formula  functional  remark  result
In0.9375Ga0.0625As/In0.125Ga0.875Sb on In0.25Al0.75Sb(001)  ML-HSE06 + spin-orbit coupling  this method failed a lab check  valence band offset (In₀.₉₃₇₅Ga₀.₀₆₂₅As relative to In₀.₁₂₅Ga₀.₈₇₅Sb) -0.45 eV
Cd₀.₃₁₂₅Hg₀.₆₈₇₅Te/Hg₀.₃₁₂₅Zn₀.₃₇₅Cd₀.₃₁₂₅Te heterojunction grown on CdTe(110)  ML-HSE06 + spin-orbit coupling  this method failed a lab check  valence band offset (Hg₀.₆₈₇₅Cd₀.₃₁₂₅Te relative to Hg₀.₃₁₂₅Zn₀.₃₇₅Cd₀.₃₁₂₅Te) 0.12 eV
Ga₀.₇₅In₀.₂₅As/Al₀.₇₅In₀.₂₅As heterojunction grown on InP(110)  ML-HSE06 + spin-orbit coupling  this method failed a lab check  valence band offset (In₀.₂₅Ga₀.₇₅As relative to In₀.₂₅Al₀.₇₅As) 0.39 eV
InP₀.₂₅As₀.₇₅/InP₀.₇₅As₀.₂₅ heterojunction grown on In₀.₇₅Al₀.₂₅As(001)  ML-HSE06 + spin-orbit coupling  this method failed a lab check  valence band offset (InAs₀.₇₅P₀.₂₅ relative to InAs₀.₂₅P₀.₇₅) 0.23 eV